Q: What does ML-r²SCAN give for Al1 N2 Ti1 [#123] (remark: without LO-TO splitting)?
A: The highest phonon wavenumber at q = 0 (without LO–TO splitting) is 610 1/cm.

Q: What does ML-r²SCAN give for Rh and Ir on each other's sites in Ir2RhGe [F-43m] (charge: 0)?
A: The energy required to interchange two atoms on nearby lattice sites is -0.3 eV.

Task: estimate the ML-r2SCAN+U result for Ca1 Fe1 Li1 Ni1 O4 [#119].
Answer: bulk modulus B 145 GPa

Task: estimate the ML-r2SCAN+D3 result for amorphous Te48As8Se44 (remark: a learned potential made the glass).
Answer: energy of formation per atom 0.1 eV atom⁻¹